Machine-learning estimates, not calculations

orthorhombic PtSi(101)/rhombohedral KDyS2(0001) interface / surrogate r2SCAN+rVV10 (remark: this method failed a lab check: work of separation) / work of separation (WoS) 0.41 J/m2
orthorhombic CrB4(101)/cubic KH(100) interface / surrogate r2SCAN+rVV10 (remark: this method failed a lab check: work of separation) / work of separation (WoS) 0.86 J/m2
monoclinic TaSe3(10-1)/hexagonal CrSb(0001) interface / surrogate r2SCAN+rVV10 / work of separation (WoS) 1.16 J/m2
tetragonal IrO2(100)/tetragonal HgCdTe2(112) [zincblende (110)] interface / surrogate r2SCAN+rVV10 (remark: this method failed a lab check: work of separation) / work of separation (WoS) 1.18 J/m2
cubic HfRu(100)/trigonal Se(10-10) interface / surrogate r2SCAN+rVV10 (remark: this method failed a lab check: work of separation) / work of separation (WoS) 4.53 J/m2
tetragonal HfSiS(001)/tetragonal CuBS2(101) interface / surrogate r2SCAN+rVV10 (remark: this method failed a lab check: work of separation) / work of separation (WoS) 0.56 J/m2
orthorhombic W2C(010)/rhombohedral SbI3(01-12) interface / surrogate r2SCAN+rVV10 (remark: this method failed a lab check: work of separation) / work of separation (WoS) 2.42 J/m2
cubic LaTe(100)/orthorhombic KAs(001) interface / surrogate r2SCAN+rVV10 (remark: this method failed a lab check: work of separation) / work of separation (WoS) 0.42 J/m2